Estimates from a network trained on simulations for materials that may not exist (not calculations).

| compound | symmetry | functional | birefringence Δn at long wavelengths |
|---|---|---|---|
| Ag1 F6 Sr1 Tl1 | P-31c, no. 163 | ML-r2SCAN shifted to the HSE06 gap | 0.041 |
| K3As5P6H2O27 | P-1 | ML-r2SCAN shifted to the HSE06 gap | 0.039 |
| C1 Mg1 O5 Si1 | P1, no. 1 | ML-r2SCAN+rVV10 shifted to the HSE06 gap | 0.081 |
| InCrTeO6 | P-31c | ML-r2SCAN+U shifted to the HSE06 gap | 0.103 |
| La2 Mg3 Mn3 O10 | P1, no. 1 | ML-r2SCAN+U shifted to the HSE06 gap | 0.229 |
| Ba1 Bi1 Li1 | P6₃/mmc, no. 194 | ML-r2SCAN+rVV10 shifted to the HSE06 gap | 0.127 |
| Cs2 Ni3 Te4 | Fmmm, no. 69 | ML-r2SCAN+rVV10 shifted to the HSE06 gap | 0.227 |
| Co1 Mg1 Se2 | P-4m2, no. 115 | ML-r2SCAN+rVV10 shifted to the HSE06 gap | 0.054 |
| Fe1 O7 Si2 Sr2 | P-42₁m, no. 113 | ML-r2SCAN+U shifted to the HSE06 gap | 0.0111 |
| Cs1 F5 Na1 Rh1 | C2/c, no. 15 | ML-r2SCAN shifted to the HSE06 gap | 0.049 |
| Ba1 Cl8 Ga2 | P2/c, no. 13 | ML-r2SCAN+rVV10 shifted to the HSE06 gap | 0.0190 |
| potassium fluoroberyllate (K₂BeF₄) | Pnma, no. 62 | ML-r2SCAN+rVV10 shifted to the HSE06 gap | 0.0028 |